Surrogate-model predictions (not simulated directly)

ML-r²SCAN+U predicts that the (010) surface of SrNiAs2O7 (P-1) has an ionization potential of 7.16 eV.
ML-HSE06 + SOC gives In0.125Ga0.875As/AlAs0.1875Sb0.8125 on AlAs0.625P0.375(001) (remark: this method failed a lab check) a hole barrier from the first layer into the second of -0.51 eV.
ML-DFT (LDA) gives Th2Si3S (Cmcm) a bulk modulus of 118 GPa.
ML-DFT-HSE06 gives Rb2SbCl5 (Cmcm) an electronic permittivity of 2.97.